Machine-learning estimates, not calculations

Ni2In3(10-10) with a WP2(111) overlayer | ML-r2SCAN+rVV10 | separation work 2.56 J/m²
P63/mmc BN(0001) on I-4 BAsO4(100) | ML-r2SCAN+rVV10 | separation work 0.23 J/m²